Estimates from a network trained on simulations for real and hypothetical materials:

hexagonal Mg₂AlB₆ in P6/mmm, No. 191 by ML-r2SCAN meta-GGA => volume-specific absorption cross-section σ_abs/V of a small sphere in H₂O (700–1350 nm) 8.25 μm²/μm³
cubic LaNi₄Sb₁₂ in Im3̄, No. 204 by ML-r2SCAN meta-GGA => volume-specific absorption cross-section σ_abs/V of a small sphere in H₂O (700–1350 nm) 4.44 μm²/μm³
Sc2Pd5Bi3 in C2/m by ML-r2SCAN meta-GGA => volume-specific absorption cross-section σ_abs/V of a small sphere in H₂O (700–1350 nm) 5.13 μm²/μm³
orthorhombic Si₃TaO in Cmcm, No. 63 by ML-r2SCAN meta-GGA => volume-specific absorption cross-section σ_abs/V of a small sphere in H₂O (700–1350 nm) 4.42 μm²/μm³
monoclinic Cu₂Ge₃Zn₂ in C2/m, No. 12 by ML-r2SCAN meta-GGA => volume-specific absorption cross-section σ_abs/V of a small sphere in H₂O (700–1350 nm) 2.95 μm²/μm³
La3TaGa2Ge4C in P4/m by ML-r2SCAN meta-GGA => volume-specific absorption cross-section σ_abs/V of a small sphere in H₂O (700–1350 nm) 4.66 μm²/μm³
orthorhombic Co₅Ga₆ in Immm, No. 71 by ML-r2SCAN meta-GGA => volume-specific absorption cross-section σ_abs/V of a small sphere in H₂O (700–1350 nm) 5.54 μm²/μm³
Ta7Mo in P4/mmm by ML-r2SCAN+rVV10 => volume-specific absorption cross-section σ_abs/V of a small sphere in H₂O (700–1350 nm) 5.25 μm²/μm³
tetragonal Cr₂Pd₉Sb in P4/mmm, No. 123 by ML-r2SCAN meta-GGA => volume-specific absorption cross-section σ_abs/V of a small sphere in H₂O (700–1350 nm) 4.11 μm²/μm³
tetragonal La₂Pd₄SiAs₃ in P4̄m2, No. 115 by ML-r2SCAN meta-GGA => volume-specific absorption cross-section σ_abs/V of a small sphere in H₂O (700–1350 nm) 8.31 μm²/μm³
cubic ZrTaZn₄ in F4̄3m, No. 216 by ML-r2SCAN meta-GGA => volume-specific absorption cross-section σ_abs/V of a small sphere in H₂O (700–1350 nm) 5.11 μm²/μm³
hexagonal Sc₃RhSi₃Ge₂ in P6̄2m, No. 189 by ML-r2SCAN meta-GGA => volume-specific absorption cross-section σ_abs/V of a small sphere in H₂O (700–1350 nm) 4.89 μm²/μm³
trigonal InGa₂Ge₃ in P3̄m1, No. 164 by ML-r2SCAN meta-GGA => volume-specific absorption cross-section σ_abs/V of a small sphere in H₂O (700–1350 nm) 3.58 μm²/μm³
orthorhombic YHf₆Sc₃NbAl₃Mo₄ in Amm2, No. 38 by ML-r2SCAN meta-GGA => volume-specific absorption cross-section σ_abs/V of a small sphere in H₂O (700–1350 nm) 4.33 μm²/μm³
tetragonal Ti₃Rh₂ in P4/mmm, No. 123 by ML-r2SCAN meta-GGA => volume-specific absorption cross-section σ_abs/V of a small sphere in H₂O (700–1350 nm) 5.29 μm²/μm³
cubic Ba₄As₃ in I4̄3d, No. 220 by ML-r2SCAN+rVV10 => volume-specific absorption cross-section σ_abs/V of a small sphere in H₂O (700–1350 nm) 5.81 μm²/μm³